Lu2MgO4 (C2/m, no. 12) was studied in ML-r2SCAN+SOC, where its spin-splitting energy ΔE (CB) equals 0.0 meV. Within ML-r2SCAN+rVV10 shifted to the HSE06 gap, K2PdI2F4 (I4/mmm, no. 139) is found to have a refractive index extrapolated to infinite wavelength of 2.51. In2Te2S (Cc, no. 9) was studied in ML-r2SCAN+rVV10, where its θD (from mean phonon frequency) equals 253 K. BiNb3(VO4)6 (R3, no. 146) was studied in ML-r2SCAN, where its magnitude of dh equals 4.58 pC/N.